Machine-learning estimates, not calculations

Si-I, O–N defect pair (O<sub>Si</sub>–N<sub>i</sub>) by ML-estimated hybrid DFT (HSE06) -> binding energy (Fermi energy at mid-gap, isolated defects minus complex) 2.46 eV
monoclinic HfO2 (space group P21/c), Si on Hf's site next to Te on O's site by ML-predicted hybrid DFT (HSE06) -> binding energy (neutral defects, isolated defects minus complex) 2.26 eV
2H-MoS2 (space group P63/mmc), La on Mo's site next to Mg on Mo's site by ML-predicted hybrid DFT (HSE06) -> binding energy (La<sub>Mo</sub><sup>1-</sup> + Mg<sub>Mo</sub><sup>0</sup> → (La<sub>Mo</sub>–Mg<sub>Mo</sub>)<sup>1-</sup>, isolated defects minus complex) 1.21 eV
bixbyite In<sub>2</sub>O<sub>3</sub> (space group Ia-3, #206), Cr–H defect pair (Cr<sub>i</sub>–H<sub>i</sub>) by ML-estimated hybrid DFT (HSE06) -> binding energy (Cr<sub>i</sub><sup>3+</sup> + H<sub>i</sub><sup>1+</sup> → (Cr<sub>i</sub>–H<sub>i</sub>)<sup>4+</sup>, isolated defects minus complex) -0.91 eV
4H-CSi (space group P6<sub>3</sub>mc, #186), Be–H defect pair (BeSi–HSi) by surrogate hybrid DFT (HSE06) -> binding energy (Be<sub>Si</sub><sup>1-</sup> + H<sub>Si</sub><sup>1-</sup> → (Be<sub>Si</sub>–H<sub>Si</sub>)<sup>2-</sup>, isolated defects minus complex) 0.31 eV
m-O<sub>2</sub>Zr, Y–K defect pair (Y<sub>Zr</sub>–K<sub>i</sub>) by ML-hybrid DFT (HSE06) -> binding energy (Fermi energy at mid-gap, isolated defects minus complex) 0.33 eV
wurtzite GaN (space group P6<sub>3</sub>mc, #186), P–Se defect pair (PN–SeN) by ML-hybrid DFT (HSE06) -> binding energy (neutral defects, isolated defects minus complex) -0.02 eV
2H-WSe2 (space group P63/mmc), Fe on W's site next to Mg on W's site by estimated hybrid DFT (HSE06) -> binding energy (Fe<sub>W</sub><sup>0</sup> + Mg<sub>W</sub><sup>3-</sup> → (Fe<sub>W</sub>–Mg<sub>W</sub>)<sup>3-</sup>, isolated defects minus complex) 0.05 eV
monoclinic Ga<sub>2</sub>O<sub>3</sub>, In–W defect pair (InGa–WGa) by estimated hybrid DFT (HSE06) -> binding energy (Fermi energy at the conduction band edge, isolated defects minus complex) -0.01 eV
C (space group Fd-3m), Mn on C's site next to interstitial C by ML-predicted hybrid DFT (HSE06) -> binding energy (Mn<sub>C</sub><sup>1+</sup> + C<sub>i</sub><sup>0</sup> → (Mn<sub>C</sub>–C<sub>i</sub>)<sup>1+</sup>, isolated defects minus complex) 4.08 eV
α-quartz O<sub>2</sub>Si, Ca–N defect pair (CaSi–NO) by surrogate hybrid DFT (HSE06) -> binding energy (Ca<sub>Si</sub><sup>0</sup> + N<sub>O</sub><sup>1+</sup> → (Ca<sub>Si</sub>–N<sub>O</sub>)<sup>1+</sup>, isolated defects minus complex) 3.72 eV
wurtzite AlN (space group P63mc), Mg on Al's site next to Sc on Al's site by ML-hybrid DFT (HSE06) -> binding energy (neutral defects, isolated defects minus complex) 0.04 eV